Q: What does ML-DFT (r2SCAN) give for the (001) surface of MgHgCd2Se4 (I-4)?
A: The E_surf is 0.4 J/m2.